# Predictions of a model fitted to DFT for real and hypothetical materials

TiNi9In2 (#166) | ML-r2SCAN | plasma frequency 2.85 eV
Mg5Rh2Au (Pbam) | ML-r2SCAN | plasma frequency 4.16 eV
MgInSiZn (#216) | ML-r2SCAN | plasma frequency 8.18 eV
Tb2RuGe2 (C2/m) | ML-r2SCAN | plasma frequency 2.04 eV